Compound  Space group  Case  Theory  Remark  Result
SrRuO3  Pm-3m  neutral O vacancy, O-rich  ML-r2SCAN+U  -  formation enthalpy 3.6 eV
a-SiO2/Tc3Si interface  -  -  ML-r2SCAN  a learned potential made the glass; this method failed a lab check  eWF 4.3 eV
AcScAs2  R-3m  -  ML-r2SCAN  -  predicted band-gap energy 0.0 eV
ScAl3/InGaP2(001)  -  -  ML-r2SCAN  -  interface energy 0.2 J m-2
SnGe2Te4Ru5Pb5  P-1  -  ML-r2SCAN+rVV10  -  B0 95 GPa
Ge0.44Te0.15Se0.41 glass  -  -  ML-r2SCAN with HSE06's shift  a learned potential made the glass; this method failed a lab check  predicted Tauc gap 0.8 eV
Mg8Cu7Si7Ag7B2S32  Pc  -  ML-HSE06  -  ion-clamped dielectric constant 5.2
Li4AlTcO7  P2_1/c  Li-site vacancy (V_Li)  ML-r2SCAN with HSE06 band edges  further charges may be stable  (0/1-) defect level above the top of the valence band 1.2 eV